Output of a DFT surrogate for real and hypothetical materials (not first-principles results):

[ML-RPBE] Zn2SnSiN4 (Pmn21), (010) surface: adsorption energy of S by RPBE = 0.31 eV
[ML-r2SCAN+rVV10] bilayer CuC3NH4I (remark: this method failed a lab check): work of separation = 0.224 J/m²
[ML-r2SCAN] Ca9C3P2 (Pnnm): bulk modulus = 46.7 GPa
[ML-r2SCAN+rVV10] Bi2CaTe4 (#166) (remark: without LO-TO splitting): highest zone-center phonon = 197 cm-1
[ML-r2SCAN] Th3W4N12 (Im-3): formation energy = -1.03 eV/atom
[ML-r2SCAN+U] V2O3(OH)3 (#2): bulk modulus = 55 GPa
[ML-r2SCAN] Pt2Ga3–InP (001) interface: interface energy = 0.76 J/m²
[ML-r2SCAN] LaHfCrMo (#4): estimated band gap = 0.00 eV